Predictions of a model fitted to DFT for possibly hypothetical materials:

[ML-HSE06 with spin–orbit coupling] InGaAs (31.25% In)/InGaAs (25% In) (substrate: InP(001)) (remark: this method failed a lab check): CBO (second layer − the first layer) = 0.0 eV
[ML-DFT (r2SCAN)] Co₂V₁₃(001) surface (space group P-1, #2): surface formation energy = 2.7 J m-2
[ML-r²SCAN with hybrid band edges] film of Ga₀.₇Zr₀.₃O₁.₆₅ on GaN (remark: a learned potential made the glass; this method failed a lab check): conduction band offset (insulator relative to the semiconductor) = 0.9 eV
[an ML model of a learned potential] glassy silicon-arsenic-tellurium-selenium (18 at.% Si, 26 at.% As, 45 at.% Te and 11 at.% Se): density (d) = 4.5 g/cm3
[ML-DFT (r2SCAN)] KRh₄Pd₈ (space group C2/m, #12): predicted band gap = 0.0 eV
[ML-hybrid DFT (HSE06)] Ca₃AsRhO₆ (space group C2, #5): optical dielectric constant = 4.2
[ML-r²SCAN and r²SCAN+rVV10] Ba₂CeThP₄ (space group P2/m, #10): static dielectric constant ε_0 = 38
[ML-r²SCAN+rVV10] MgGeNP (space group I2₁2₁2₁, #24): shear modulus G = 55 GPa
[ML-r²SCAN+rVV10 with HSE06 band edges] InP(110) with a SiGe(110) overlayer: VBO (film − the substrate) = 0.8 eV
[ML-DFT (r2SCAN)] crystalline IrZn on amorphous HfO2 (remark: a learned potential made the glass; this method failed a lab check): gate electrode EWF = 4.6 eV
[ML-DFT (r2SCAN)] PdTi/SiO₂ stack (remark: a learned potential made the glass; this method failed a lab check): gate electrode EWF = 4.1 eV
[ML-DFT (r2SCAN)] Rb₂NaAu₂ (space group C2/c, #15): incompressibility = 16 GPa
[ML-r²SCAN+rVV10 on a learned potential's paths] BaSr₂TaSbO₄ (space group P-1, #2), Ba diffusion via vacancies, ion charge: 2, path: the easiest: migration energy barrier = 1.5 eV
[ML-DFT (r2SCAN)] glassy Hf-Ta-Zr-O (cation ratio Hf:Ta:Zr = 50:25:25) (remark: a learned potential made the glass): static k value = 20
[ML-DFT (r2SCAN)] Ba4B6O12Se (space group I-43m): static dielectric constant ε_0 = 10
[ML-HSE06 with spin–orbit coupling] GaAs0.0625P0.9375/In0.4375Al0.3125Ga0.25P on GaAs(001) (remark: this method failed a lab check): CBO (second layer − the first layer) = 0.2 eV
[ML-DFT (r2SCAN)] LiNiRuSi (space group F-43m), neutral Si vacancy, Si-rich: defect formation energy = 4.3 eV
[ML-DFT (r2SCAN)] K₄Sr₂Si₃H₂O₁₁ (space group Pnma, #62) (remark: without LO-TO splitting): ω_max(Γ) = 2497 1/cm
[ML-DFT (r2SCAN)] Sr₂MgTaCrN₅ (space group P-1, #2): ΔH_f = -1.1 eV per atom
[ML-DFT (r2SCAN)] Nb₄Mn₃Fe (space group Im-3m, #229): ΔH_f = 0.1 eV per atom
[ML-DFT (r2SCAN)] sulfur in copper at 700 K: free energy of grain boundary segregation = -1.0 eV
[ML-r²SCAN+rVV10 with HSE06 band edges] Si(111) with an InGaSb₂(100) [zincblende (110)] overlayer: VBO (film − the substrate) = 0.3 eV
[ML-DFT (r2SCAN)] TaOsB2 (space group Amm2), (031) surface: surface formation energy = 2.5 J m-2
[ML-DFT (r2SCAN)] Cr₂Fe₂Cu₂SbP (space group P1, #1): ΔH_f = 0.0 eV per atom
[ML-r²SCAN+rVV10] Ca(111) coating on YAlO₃(010) (remark: this method failed a lab check): reversible work per unit area to separate the interface into two free surfaces = 2.6 J m-2
[ML-DFT (r2SCAN)] Ni₂AlO₄(100) surface (space group Fd-3m, #227): surface formation energy = 1.3 J m-2
[ML-DFT (r2SCAN)] BaPt₂Zn₉ (space group I4₁/amd, #141): ΔH_f = -0.4 eV per atom
[ML-r²SCAN+rVV10 with HSE06 band edges] Zn₃Mo₂O₉(001) with an Y₂Ti₂O₇(110) overlayer: VBO (film − the substrate) = -0.3 eV
[ML-DFT (r2SCAN)] Ta2VSe6 (space group P42/mnm), neutral Se vacancy, Se-rich: defect formation energy = 2.8 eV
[ML-DFT (r2SCAN)] La8Zn7Ag4Sn (space group Pm): plasma frequency = 2.1 eV
[ML-DFT (r2SCAN)] Nb₄Ti₅(010) surface (space group Pmc2₁, #26): surface formation energy = 2.1 J m-2
[ML-r²SCAN+rVV10 with HSE06 band edges] Fe₃As₄Te₂ (space group P2₁/c, #14), O incorporated on the As sublattice (remark: further charges may be stable): (−1/0) CTL above the VBM = 0.8 eV